Rough figures, taken from calculations and perturbed at random

Task: estimate the approximate HSE06 result for a pair made of substitutional tantalum on the hafnium site and substitutional lanthanum on the hafnium site in ferroelectric orthorhombic hafnium oxide.
Answer: pairing energy for La_Hf× + Ta_Hf• ⇌ (La_Hf-Ta_Hf)• (positive = bound) 0.1 eV